{"compound": "silver zinc indium sulfide (AgZn2InS4)", "space_group": "I-42m", "system": "(001) surface", "method": "ML-r2SCAN+rVV10", "surface energy γ [J m-2]": 0.72}
{"compound": "intermetallic Mn2Ni4Zn3", "space_group": "P-3m1", "method": "ML-r2SCAN meta-GGA", "room-temperature resistivity [uOhm cm]": 8.6}
{"compound": "barium radium strontium chloride (Ba6RaSr3Cl20)", "space_group": "I4/mmm", "method": "ML-r2SCAN and r2SCAN+rVV10", "high-frequency dielectric constant": 2.89}
{"compound": "Fe2SbP2", "space_group": "Cmmm", "system": "Sb and Fe on each other's sites, charge: 0", "method": "ML-r2SCAN meta-GGA", "site-exchange energy for two neighboring atoms [eV]": 3.36}